Properties predicted by machine learning for known or invented materials (not first-principles results):

Crystal  Space group  Theory  Estimated bandgap [eV]
CsLiCeCl6  P-31c  ML-r2SCAN+rVV10  1.95
Nb3Sc4O6  P-6m2, hexagonal  ML-r2SCAN+rVV10  0.00
MnCo2P  P-1  ML-r2SCAN  0.00
SrMoO3(HAsO4)·H2O  C2/c, monoclinic  ML-r2SCAN  3.75